Machine-learning estimates, not calculations

[surrogate r2SCAN+rVV10] C2/c Ba2ZnO3 (001) covered by Fdd2 Y3Ge5 (011) (remark: this method failed a lab check: work of separation): work of separation = 1.6 J/m²